These calculated values have been blurred a little, so none is exact.

The predicted valence band offset (ZnSe0.375Te0.625 relative to MgS0.8125Se0.125Te0.0625) for the ZnSe0.375Te0.625–MgS0.8125Se0.125Te0.0625 heterointerface, pseudomorphic on ZnSe0.375Te0.625(001), using approximate HSE06 + SOC, is 1.4 eV.
In this work, the valence band offset (GaAs0.6875Sb0.3125 relative to Al0.3125Ga0.6875As) for the GaAs0.6875Sb0.3125–Al0.3125Ga0.6875As heterointerface, pseudomorphic on In0.625Al0.375P(110) at the approximate HSE06 + SOC level is about 0.37 eV.
In approximate HSE06 + SOC, the valence band offset (In0.375Al0.625As0.75P0.25 relative to InP) associated with the In0.375Al0.625As0.75P0.25–InP heterointerface, pseudomorphic on InP(001) is 0.1 eV.
Next is the CdS0.3125Se0.5625Te0.125–ZnTe heterointerface, pseudomorphic on ZnTe(110), where approximate HSE06 + SOC puts the valence band offset (CdS0.3125Se0.5625Te0.125 relative to ZnTe) at about -0.57 eV.
Approximate HSE06 + SOC puts the valence band offset (Al0.5Ga0.5P relative to AlP) for the Al0.5Ga0.5P–AlP heterointerface, pseudomorphic on Al0.5Ga0.5P(001) at about 0.49 eV.
For KTaO3/PbHf0.25Ge0.75O3 on KTaO3(001), the valence band offset (KTaO3 relative to PbHf0.25Ge0.75O3) expected from approximate dielectric-dependent hybrid + SOC is about -1.00 eV.
For the In0.875Al0.125As0.8125Sb0.1875–Al0.6875Ga0.3125As0.25Sb0.75 heterointerface, pseudomorphic on GaSb(001), approximate HSE06 + SOC gives the valence band offset (In0.875Al0.125As0.8125Sb0.1875 relative to Al0.6875Ga0.3125As0.25Sb0.75) as about -0.2 eV.
Note that the approximate dielectric-dependent hybrid + SOC valence band offset (SrZrO3 relative to KTaO3) for the SrZrO3–KTaO3 heterointerface, pseudomorphic on KTaO3(001) is -0.20 eV.
What does approximate HSE06 + SOC give for the valence band offset (In0.75Al0.25As relative to Al0.6875Ga0.3125As0.8125Sb0.1875) of the In0.75Al0.25As–Al0.6875Ga0.3125As0.8125Sb0.1875 heterointerface, pseudomorphic on InP(110)? about -0.04 eV.
The approximate HSE06 + SOC number for the valence band offset (CdSe relative to InP0.6875Sb0.3125) of the CdSe–InP0.6875Sb0.3125 heterointerface, pseudomorphic on InAs0.9375Sb0.0625(110) is -0.80 eV.
Density functional theory with approximate HSE06 + SOC puts the valence band offset (AlAs0.5P0.5 relative to GaAs0.8125P0.1875) for AlAs0.5P0.5/GaAs0.8125P0.1875 on GaAs(110) at about -0.64 eV.
For the GaAs–GaP0.625Sb0.375 heterointerface, pseudomorphic on GaAs(001), the approximate HSE06 + SOC valence band offset (GaAs relative to GaP0.625Sb0.375) is -0.3 eV.
